Surrogate-model predictions for possibly hypothetical materials (not calculations)

formula & symmetry & case & method & remark & result \\
\hline
Pnma PtSi(101) on R3m InGaZnO4(11-20) & - & - & ML-r²SCAN+rVV10 & - & interface dipole barrier 0.84 eV \\
amorphous 90.3HfO2·7.2SiO2·2.6Al2O3 & - & - & ML-r²SCAN+rVV10 & a learned potential made the glass & mean cationic coordination number ⟨CN⟩ 6.17 \\
monoclinic CuPdP2O7 & C2/c, #15 & 300 K & ML-DFT-r2SCAN & - & thermal-conductivity-weighted median phonon lifetime 12.9 ps \\
Zr2Au6Sn & C2/m & - & ML-DFT-r2SCAN & - & DOS at EF with SOC 0.334 per eV per atom \\
TlCrV2O7 & P2/c & - & ML-r²SCAN+U and HSE06 & - & total integrated IR intensity 10727 km/mol \\
orthorhombic Ti6SbN4 & Cmcm, #63 & - & ML-DFT-r2SCAN & - & imaginary relative permittivity (2nk) at 633 nm 18.7 \\
monoclinic YMg6Zn2Sn2Au3 & C2, #5 & - & ML-DFT-r2SCAN & - & interband contribution to ε2 at 1.5 eV 28.8 \\
BaB2Se4 & Cccm & N on Se's site, in the growth that favours it most & ML-r²SCAN+rVV10 with HSE06 band edges & further charges may be stable & ΔEf(q = 0) with the Fermi energy at the VBM 3.37 eV \\